ML estimates for real and hypothetical materials.

Calculations on the Bi$_2$Te$_3$(0001)/MnF$_2$(100) interface with ML-r²SCAN+rVV10 with HSE06 band edges yield a VBO (Bi$_2$Te$_3$ relative to MnF$_2$) of 1.77 eV.

With ML-DFT (r2SCAN), we obtain for Ag2 O8 Rh3 (C2/m) an average linear thermal expansion coefficient at 300 K of 8.0 10⁻⁶/K.

With ML-r²SCAN with HSE06's shift, we obtain for amorphous Zr59Al22Na19 oxide (remark: a learned potential made the glass; this method failed a lab check) an estimated Tauc gap of 5.35 eV.

With ML-HSE06 with spin–orbit coupling, we obtain for the AlAs$_{0.125}$Sb$_{0.875}$/In$_{0.1875}$Al$_{0.8125}$Sb heterojunction on GaSb(001) (remark: this method failed a lab check) a VBO (AlAs$_{0.125}$Sb$_{0.875}$ relative to In$_{0.1875}$Al$_{0.8125}$Sb) of -0.22 eV.

Calculations on monolayer SnS on Hf(10-10) with ML-r²SCAN+rVV10 yield a rigid work of separation of 4.67 J/m^2.

With ML-r²SCAN+rVV10, we obtain for Cs8 Fr3 K1 Sb4 (P6$_3$/mmc) an effective mass of a hole (m*$_h$) of 1.64 mₑ.

With ML-r²SCAN with HSE06 band edges, we obtain for a Ga antisite on the Al site in Al1 Ga1 S3 (P321) (at the defect's most favorable μ limit) (remark: further charges may be stable) a formation energy (E$_F$ = E$_g$/2) of 0.14 eV.

Calculations on C on N's site in InGaN2 (I-42d) with ML-hybrid DFT (HSE06) (remark: further charges may be stable) yield a (0/-) defect level above the top of the valence band of 0.88 eV.

Calculations on monoclinic MoO$_2$(010) on top of Sb$_2$S$_3$(100) with ML-r²SCAN+rVV10 with HSE06 band edges (remark: this method failed a lab check) yield an n-type Schottky barrier of 0.91 eV.

With ML-PBE0, we obtain for Sr4ZnO5 (R-3m) an ε$_∞$ of 3.52.

With ML-DFT (r2SCAN), we obtain for Co3 Mg6 Pd2 Rh7 (Cmmm) a formation energy per atom of -0.32 eV per atom.

Calculations on non-crystalline Se$_{59}$Sb$_{32}$S$_9$ with ML-r²SCAN+rVV10 (remark: a learned potential made the glass) yield a density (d) of 4.96 g/cm3.